* (ZnO)0.59(SnO2)0.32(SiO2)0.09 glass: ML-r2SCAN (remark: a learned potential made the glass) ε(0) 13.2
* amorphous Si49Pb44Zr7 oxide: ML-r2SCAN (remark: a learned potential made the glass) ε(0) 12.2
* Si69C31 glass (at.%, 2.550 g/cm3): ML-r2SCAN (remark: a learned potential made the glass) ε(0) 16.7
* (In2O3)0.58(Ga2O3)0.27(Al2O3)0.15 glass: ML-r2SCAN (remark: a learned potential made the glass) ε(0) 13.8
* amorphous Nb52Hf48 oxide: ML-r2SCAN (remark: a learned potential made the glass) ε(0) 20.3
* amorphous Ge27Sb13La51Se9: ML-r2SCAN (remark: a learned potential made the glass) ε(0) 24.0
* (In2O3)0.786(GeO2)0.125(ZnO)0.089 glass: ML-r2SCAN (remark: a learned potential made the glass) ε(0) 15.6
* amorphous Ta53Pb40Ti7 oxide: ML-r2SCAN (remark: a learned potential made the glass) ε(0) 21.5
* (SiO2)0.726(Al2O3)0.255(La2O3)0.019 glass: ML-r2SCAN (remark: a learned potential made the glass) ε(0) 5.75
* amorphous Ti41Fe34Nb25 oxide: ML-r2SCAN (remark: a learned potential made the glass) ε(0) 24.3
* amorphous In79Al14Hf7 oxynitride with 59% N: ML-r2SCAN (remark: a learned potential made the glass) ε(0) 18.9
* (CaO)0.775(ZrO2)0.178(Ga2O3)0.047 glass: ML-r2SCAN (remark: a learned potential made the glass) ε(0) 15.1
* amorphous Te68Hf30Zn2 oxide: ML-r2SCAN (remark: a learned potential made the glass) ε(0) 17.4
* (ZrO2)0.739(La2O3)0.114(SiO2)0.125(Bi2O3)0.023 glass: ML-r2SCAN (remark: a learned potential made the glass) ε(0) 21.9
* Ti0.84Al0.16O1.396N0.349 glass: ML-r2SCAN (remark: a learned potential made the glass) ε(0) 29.0
* Ge13Sb14Te68Se5 glass: ML-r2SCAN (remark: a learned potential made the glass) ε(0) 34.4
* amorphous Sn79Mg12Zn9 oxide: ML-r2SCAN (remark: a learned potential made the glass) ε(0) 14.3
* Ga25Zr19S56 glass: ML-r2SCAN (remark: a learned potential made the glass) ε(0) 16.3
* Ge45Si15As14Te26 glass: ML-r2SCAN (remark: a learned potential made the glass) ε(0) 21.2
* amorphous Si52Zr38Ca10 oxynitride with 16% N: ML-r2SCAN (remark: a learned potential made the glass) ε(0) 11.5
* amorphous lanthanum bismuth aluminum oxynitride (Bi/(La+Bi+Al) = 0.37, Al/(La+Bi+Al) = 0.2, N/(N+O) = 0.5): ML-r2SCAN (remark: a learned potential made the glass) ε(0) 24.5
* In22Ge24Se54 glass: ML-r2SCAN (remark: a learned potential made the glass) ε(0) 20.8
* (HfO2)0.471(BaO)0.379(Al2O3)0.149 glass: ML-r2SCAN (remark: a learned potential made the glass) ε(0) 13.8
* Ta25In23Sb37Se15 glass: ML-r2SCAN (remark: a learned potential made the glass) ε(0) 27.7
* Si0.68Al0.32O0.518N0.882 glass: ML-r2SCAN (remark: a learned potential made the glass) ε(0) 8.2
* Si17Se51S32 glass: ML-r2SCAN (remark: a learned potential made the glass) ε(0) 5.79
* amorphous Si60B40 oxynitride with 15% N: ML-r2SCAN (remark: a learned potential made the glass) ε(0) 4.05
* Sn17Si18Te33Se32 glass: ML-r2SCAN (remark: a learned potential made the glass) ε(0) 18.3
* (Ta2O5)0.37(SiO2)0.493(TiO2)0.137 glass: ML-r2SCAN (remark: a learned potential made the glass) ε(0) 11.4
* (HfO2)0.4(ZrO2)0.39(SiO2)0.21 glass: ML-r2SCAN (remark: a learned potential made the glass) ε(0) 16.5
* Si0.58Sr0.42O1.13N0.3 glass: ML-r2SCAN (remark: a learned potential made the glass) ε(0) 9.5
* (SiO2)0.89(ZnO)0.11 glass: ML-r2SCAN (remark: a learned potential made the glass) ε(0) 4.34